# Properties predicted by machine learning for real and hypothetical materials

With ML-r2SCAN+U, we obtain for Ca4Cu(P3O9)2·4H2O (P-1, No. 2) a predicted band gap of 2.66 eV. With ML-DFT-r2SCAN, we obtain for KSr8SmFe3Si2 (Pmmm, No. 47) (remark: 4f levels left out) a predicted band gap of 0.00 eV.